The (001) surface of Sc2Ta3Ti6InN12 in Amm2 was studied in ML-DFT-r2SCAN, where its surface energy equals 0.59 J m-2. cubic PrN(100) grown on antifluorite Na2O(110) was studied in ML-r²SCAN+rVV10 with HSE06 band edges (remark: 4f levels left out), where its valence-band offset (PrN minus Na2O) equals 2.36 eV. the KxNa1−xTaO3 (x = 0.5)/Sr0.5Ca0.5Zr0.75Ti0.25O3 interface on Sr0.5Ca0.5Zr0.75Ti0.25O3(001) was studied in an ML model of a dielectric-dependent hybrid+SOC (remark: this method failed a lab check), where its valence-band offset (K0.5Na0.5TaO3 minus Sr0.5Ca0.5Zr0.75Ti0.25O3) equals 0.25 eV. The point defect v_Cu in CaYCuTeSe2 in Cmcm, no. 63 was studied in ML-DFT-HSE06 (remark: further charges may be stable), where its transition level ε(0/−) measured from the VBM equals 0.00 eV. Na2O(111) with a Be(0001) overlayer was studied in ML-r²SCAN+rVV10 with HSE06 band edges, where its n-type SBH equals 2.77 eV. Hf6Pa3Ta5C9 in P1, no. 1 was studied in ML-DFT-r2SCAN, where its formation enthalpy equals -0.71 eV/atom. Within ML-r²SCAN+rVV10, a-Al28Ta5.2Zr3La1.1O62.7 (remark: a learned potential made the glass) is found to have an E-modulus of 143 GPa. Within ML-DFT-r2SCAN, amorphous Si94Zr3Ba3 oxide (remark: a learned potential made the glass) is found to have a static relative permittivity εr of 4.31. Within ML-DFT-r2SCAN, the (010) face of C6H6CuIN2O in P21/c, no. 14 is found to have an ionization energy of 4.26 eV. Rb2CrBrI3 in P2, no. 3 was studied in ML-DFT-HSE06, where its estimated Eg equals 2.45 eV. Within ML-DFT-r2SCAN, Pm32PN31 in Cm, no. 8 (remark: 4f levels left out) is found to have an estimated Eg of 0.36 eV. Within ML-DFT-r2SCAN, BeTe(110) covered by LaSe is found to have a specific interfacial energy of -0.20 J m-2.